crystal & symmetry & theory & result \\
\hline
Yb6Si19Os15 & Pm & ML-r2SCAN & magnetisation 0.012 T \\
Pt6SeBi2 & C2/m & ML-r2SCAN & resistivity times mean free path along worst axis 27.5 ×10⁻¹⁶ Ω m² \\
Sr2Ni2Al & Immm & ML-r2SCAN & states at Fermi level 0.594 per eV per atom \\
CuSiS3 & Cmcm & ML-r2SCAN & interband ε2 (0.75 eV) 5.7 \\